| crystal | symmetry | method | bulk resistivity × electron mean free path [×10⁻¹⁶ Ω m²] |
|---|---|---|---|
| Ni3Ce4Sb8 | P-4m2 | ML-r²SCAN+rVV10 | 23.7 |
| Bi11Mg3Sr3Na4 | P3m1 | ML-r²SCAN+rVV10 | 43.3 |
| NiCo3Al4MnSc3C2 | P-3m1 | ML-r2SCAN meta-GGA | 29.8 |
| Mn6RhCo2 | C2/m | ML-r2SCAN meta-GGA | 24.5 |
| Ca3Si2Ga4 | Pmma | ML-r2SCAN meta-GGA | 28.3 |
| NpU3Ba3S8 | R-3m | ML-r²SCAN+rVV10 | 97 |
| TcV2Si | F-43m | ML-r2SCAN meta-GGA | 10.1 |
| LaAgZn2Al | Imm2 | ML-r2SCAN meta-GGA | 12.6 |